Estimates, from a fitted model

What's the ML-estimated fusion temperature of Br2O6Zn? It's 545 K.
Typical ML-estimated melting point of Os0.63Ir0.37YbS (P21/c): 1800 K